Rough figures, taken from calculations and perturbed at random

Q: What does approximate r²SCAN give for manganese diffusing interstitially in InGaAs2 (P-4m2, no. 115) (ordered zinc-blende, charge state +2, unpaired electrons: 5)?
A: The barrier to migration along the (0 0 1) plane is 0.83 eV.

Q: What does approximate HSE06 give for silver diffusing interstitially in HfO2 (hafnium(IV) oxide) (Pca21, no. 29) (polar orthorhombic, charge state 0, unpaired electrons: 1)?
A: The E_m along [0 0 1] is 1.13 eV.

Task: estimate the approximate r²SCAN result for vacancy-mediated selenium diffusion on the silicon sublattice in SiC (carborundum) (P63mc, no. 186) (4H, charge state -2).
Answer: barrier to migration along the (0 0 1) plane 5.42 eV

Task: estimate the approximate r²SCAN result for palladium diffusing interstitially in Al2O3 (aluminum(III) oxide) (R-3c, no. 167) (corundum, charge state +2, unpaired electrons: 2) (remark: If the spin changes on the way, to 0 unpaired electrons, the barrier in r2SCAN could be as low as 2.42 eV; If the spin changes on the way, to 0 unpaired electrons, the barrier in HSE06 could be as low as 2.41 eV).
Answer: 3D migration barrier 2.88 eV

Task: estimate the approximate r²SCAN result for boron diffusing interstitially in Cu2O (red copper oxide) (Pn-3m, no. 224) (cuprite, charge state -1) (remark: The program warned of excitonic_instability at the lowest form or on the highest hop, so an electronic state may not be the lowest; The lowest form's or the saddle's largest moves, in the smaller cell and then in HSE06, add up to over 0.8 Å, so HSE06's value is less sure).
Answer: 3D migration barrier 1.82 eV

Task: estimate the approximate r²SCAN result for zinc diffusing interstitially in ZrO2 (zirconium(IV) oxide) (P21/c, no. 14) (monoclinic, charge state +2).
Answer: barrier to migration along the (1 0 0) plane 2.18 eV

Q: What does approximate r²SCAN give for iron diffusing interstitially in La2O3 (lanthanum sesquioxide) (P-3m1, no. 164) (hexagonal, charge state +3, unpaired electrons: 5) (remark: The lowest form's or the saddle's largest moves, in the smaller cell and then in HSE06, add up to over 0.8 Å, so HSE06's value is less sure)?
A: The barrier to migration along the (0 0 1) plane is 0.65 eV.

Q: What does approximate r²SCAN give for Ti migration by the interstitial mechanism in InP (F-43m) (zinc-blende, charge +4)?
A: The 3D migration barrier is 2.41 eV.